Neural-network predictions for real and hypothetical materials (not calculations).

Pd9Ga2Sb (P4/mmm)
functional: ML-r2SCAN meta-GGA
enthalpy of formation: -0.43 eV/atom

ScAl4Ba3(100) slab (Pnma)
functional: an ML model of the study of adsorption in HSE06 (starting from r2SCAN's structures)
ΔE_O* (HSE06): -2.50 eV

LaHf2ScTi2C2 (P-3m1)
functional: ML-r2SCAN meta-GGA
K0: 98 GPa

amorphous As39S48Te13
functional: ML-r2SCAN with HSE06's shift
remark: a learned potential made the glass; this method failed a lab check
estimated Tauc gap: 1.46 eV

Mo5Si3(110) deposited on Rh2O3(100)
functional: ML-r2SCAN+rVV10 with HSE06 band edges
remark: this method failed a lab check
n-type Schottky barrier height: 0.98 eV

Ga4SbP3 (P63mc), P on Ga's site
functional: ML-HSE06 hybrid DFT
remark: further charges may be stable
(−/0) charge transition level above the VBM: 1.23 eV

KC3O4N3 (C2/c)
functional: ML-r2SCAN+rVV10
CBM effective mass: 2.63 mₑ

Ca2MgBi2(010) slab (Ibam), from the bulk band edges
functional: ML-r2SCAN+rVV10
E_vac − E_VBM: 3.52 eV

IrRh on amorphous HfO2
functional: ML-r2SCAN meta-GGA
remark: a learned potential made the glass; this method failed a lab check
WF_eff: 4.75 eV

BaLaSc8P2 (P6/mmm)
functional: ML-r2SCAN meta-GGA
K0: 48.6 GPa

Ca5SeS4 (C2/m)
functional: ML-r2SCAN+D4
lattice contribution to the thermal conductivity at 300 K (directional average, single isotope per element, r2SCAN + BTE): 10.5 W/(m·K)

Sr7Hf(AlO3)6 (R-3)
functional: ML-HSE06 hybrid DFT
enthalpy of formation: -3.13 eV/atom